Rough figures, taken from calculations and perturbed at random

Crystal; Space group; Case; Theory; Remark; Result
c-In2O3; -; C on O's site next to interstitial F; approximate HSE06; "C_O–F_i(+3) can rearrange into a lower defect; C_O–F_i(+3) may not be converged; C_O–F_i(+2) can rearrange into a lower defect"; transition level above valence band (+3/+2) 2.43 eV
zircon-type HfSiO4; -; Al_Si-Y_Hf pair; approximate HSE06; -; -1/-2 thermodynamic level (from VBM) 1.36 eV
theta-Al2O3; C2/m; nearest-neighbor pair of a H_i interstitial and a vacancy on the Al site; approximate HSE06; -; +1/0 level relative to the VBM 0.04 eV
HfZrO4; Pc; nearest-neighbor pair of Sc replacing a Hf atom and an Al_Hf substitution, an ordered alloy; approximate HSE06; the host may rearrange around Al_Hf–Sc_Hf(0); 0/-2 thermodynamic level (from VBM) 1.33 eV
diamond cubic Si; Fd-3m; Al on Si's site next to interstitial Si; approximate HSE06; "Al_Si–Si_i(+2) has rearranged away from the named sites; Al_Si–Si_i(+1) has rearranged away from the named sites"; E(+2/+1) − E_VBM -0.01 eV
monoclinic HfO2; -; Mg substituting for Hf next to Si in place of one Hf atom; approximate HSE06; "the host may rearrange around Mg_Hf–Si_Hf(+1); a lower state of Mg_Hf–Si_Hf(+1) may be missing; the host may rearrange around Mg_Hf–Si_Hf(0)"; transition level above valence band (+1/0) 0.71 eV
4H-SiC; -; complex of the Al_Si substitutional defect and Cl at a site normally held by C at nearest-neighbour separation; approximate HSE06; -; 0/-1 level relative to the VBM 3.31 eV
zinc-blende GaAs; -; Be substituting for Ga with substitutional Si on the As site as its nearest neighbour; approximate HSE06; -; transition level for -1/-2 relative to the VBM -0.07 eV
cubic diamond (C); -; Al at a C site paired with a C interstitial; approximate HSE06; -; ε(-1/-2) above the valence band maximum 3.62 eV
zinc-blende ZnS; -; nearest-neighbour configuration of a vacancy left by a missing S atom and Al substituting for Zn; approximate HSE06; -; thermodynamic +1/-1 level above the valence band 3.06 eV
bulk 2H-WSe2; -; nearest-neighbour configuration of Cl occupying one Se site and a vacant W site; approximate HSE06; -; transition level above valence band (0/-1) 0.47 eV
monoclinic ZrO2; -; complex of Nb occupying one Zr site and an empty O lattice site at nearest-neighbour separation; approximate HSE06; -; +3/+2 ionization level above the VBM 2.92 eV
β-Si3N4; P63/m; N monovacancy in the first coordination shell of a single P atom replacing Si; approximate HSE06; P_Si–v_N can rearrange into a lower defect; +2/0 level relative to the VBM 1.58 eV